Surrogate-model predictions

We ran ML-estimated r2SCAN meta-GGA on vacancy-mediated As diffusion on the O sublattice in monoclinic HfO₂ (-1 charge state) and found that its migration barrier is 3.23 eV.
We ran ML-predicted HSE06 hybrid DFT on a B–Bi defect pair (B_Si–Bi_Si) in 3C-SiC (F4̄3m) and found that its binding energy (neutral pair from neutral constituents, energy released on pairing) is 2.52 eV.